Fe₃Si on a ZnS(001) substrate
functional: ML-DFT-r2SCAN
areal energy density of the interface: 2.0 J/m²

FeGe on an AlSb(001) substrate
functional: ML-DFT-r2SCAN
areal energy density of the interface: 1.5 J/m²